Learned estimates of DFT results for known or invented materials (not calculations).

ZrVO₄F (space group C2/m) by ML-DFT-r2SCAN → static εr 16
amorphous Nb62Ta22Ni16 oxide by ML-r²SCAN+rVV10 (remark: a learned potential made the glass) → density ρ 5.1 g cm⁻³
LiNbSiO₅ (space group P2₁/c) by ML-DFT-r2SCAN → modulus of rigidity 61 GPa
graphite contact to 1L SnO by ML-r²SCAN+rVV10 with HSE06 band edges (remark: this method failed a lab check) → electron Schottky barrier 2.4 eV
Pm-3m Cu3Au(111) on I41/amd HfGeO4(100) by ML-r²SCAN+rVV10 with HSE06 band edges (remark: this method failed a lab check) → electron Schottky barrier 2.0 eV
Mo₃TeO₁₂ (space group P1) by ML-r²SCAN+U → static εr 38
Cd₃Cr₉S₁₆ (space group Cmc2₁) by ML-DFT-r2SCAN → electron band mass 2.3 mₑ
Ge(110)/LaIr₅ interface by ML-r²SCAN with HSE06 band edges (remark: this method failed a lab check) → electron Schottky barrier 0.6 eV
WSeS (space group R3m), W-site vanadium, in the growth that favours it most by ML-r²SCAN+rVV10 with HSE06 band edges (remark: further charges may be stable) → energy of defect formation with the Fermi level at the gap centre -0.4 eV
Li-doped Mo at 500 K by ML-DFT-r2SCAN → Gibbs free energy of grain boundary segregation -0.6 eV
Zr4Cu2In5 (space group I4/mmm) by ML-DFT-r2SCAN → average linear thermal expansivity at room temperature 12 ×10⁻⁶ K⁻¹
Nb₃AlN (space group Cmcm), neutral N vacancy (V(N)), N-rich by ML-DFT-r2SCAN → ΔEf 3.2 eV
Ag₂CdSiSe₂S₂ (space group C2), Agᵢ diffusion, ion charge: 1, path: the easiest by ML-r²SCAN on a learned potential's paths → migration barrier Em 0.1 eV
Zn₀.₈₇₅Mg₀.₁₂₅Te–Zn₀.₈₁₂₅Cd₀.₁₈₇₅S₀.₈₇₅Se₀.₁₂₅ heterointerface (substrate: In₀.₁₈₇₅Al₀.₈₁₂₅As(001)) by ML-HSE06 + SOC (remark: this method failed a lab check) → valence band offset ΔEv (positive if lower in Zn₀.₈₁₂₅Cd₀.₁₈₇₅S₀.₈₇₅Se₀.₁₂₅) 1.4 eV
Hf3O (space group P6322), (11-21) surface by ML-DFT-r2SCAN → r²SCAN adsorption energy of H -1.3 eV
NdMo₆Bi₈ (space group P3m1) by ML-r²SCAN+rVV10, from the Fermi surface → mean plasma frequency 2.0 eV